ML-r2SCAN gives Cu and Cs on each other's sites in Cs3Bi2CuS5 in R3m (charge: 0) a site-exchange energy for two neighboring atoms of 1.88 eV. ML-HSE06 predicts that the point defect Zn_Al in ZnAl2S4 in Pnma, orthorhombic (remark: further charges may be stable) has an E(0/1−) - E_VBM of 0.52 eV. ML-r2SCAN+rVV10 with HSE06 band edges gives RuAl(110) in contact with SrO-terminated SrTiO3(001) an n-type SBH of 0.70 eV. ML-r2SCAN predicts that YCu2Au3 in P-42m has a plasma energy of 4.99 eV.